According to ML-r²SCAN+rVV10, MgHgSeS in P3m1 has a formation energy of -0.9 eV atom⁻¹.
According to ML-DFT (r2SCAN), K2ZnPbO3 in P2_13 has a formation energy of -1.5 eV atom⁻¹.
At the ML-DFT (r2SCAN) level, Sr5Ti2O9 in P4_2/mnm shows a formation energy of -3.3 eV atom⁻¹.
According to ML-DFT (r2SCAN), Sc4Mg2Nb in Cmmm has a formation energy of 0.0 eV atom⁻¹.
At the ML-PBE0 level, Zn16RuGe15O48 in P1 shows a formation energy of -1.6 eV atom⁻¹.
At the ML-DFT (r2SCAN) level, Sc12Ni3As8Se in R3 shows a formation energy of -1.3 eV atom⁻¹.
According to ML-r²SCAN+U, Ba7Cu8ZnO16 in Cm has a formation energy of -1.8 eV atom⁻¹.
At the ML-DFT (r2SCAN) level, PrPd3O4 in Pm-3n shows a formation energy of -1.5 eV atom⁻¹.
At the ML-r²SCAN+rVV10 level, C9H7N3OS in P-1 shows a formation energy of 0.0 eV atom⁻¹.
At the ML-DFT (r2SCAN) level, HfPtZn2 in F-43m shows a formation energy of -0.6 eV atom⁻¹.
At the ML-HSEsol level, Cs8Ag8Bi7GaCl40 in P-1 shows a formation energy of -1.3 eV atom⁻¹.
According to ML-HSEsol, CuAlC2 in I-42d has a formation energy of 0.2 eV atom⁻¹.
According to ML-DFT (r2SCAN), TiZr3 in Immm has a formation energy of 0.1 eV atom⁻¹.
At the ML-DFT (r2SCAN) level, Sm2CoGe2 in C2/m shows a formation energy of -0.7 eV atom⁻¹.
According to ML-DFT (r2SCAN), BaScNi4P4 in P4/mmm has a formation energy of -0.9 eV atom⁻¹.
According to ML-DFT (r2SCAN), Ba3Sr3Ru2O12 in Pmmm has a formation energy of -2.3 eV atom⁻¹.